- HfZr5Al2 [Pbam]: ML-r2SCAN estimated bandgap 0.0 eV
- C₂₀H₃₄N₄O₄S₂ [P-1]: ML-r2SCAN (remark: without LO-TO splitting) highest phonon wavenumber at q = 0 (without LO–TO splitting) 3243 1/cm
- orthorhombic TlF₃(010) covered by tetragonal Hf₅Te₄(110): ML-r2SCAN+rVV10 with HSE06 band edges (remark: this method failed a lab check) E_c − E_F at the interface -0.6 eV
- film of monoclinic Ta₂O₅(100) on cubic RbF(100): ML-r2SCAN+rVV10 (remark: this method failed a lab check) W_sep 0.7 J/m2